1. BaGeNi(1 1 0) surface (space group #198): ML-r²SCAN+rVV10 E_vac − EF 2.14 eV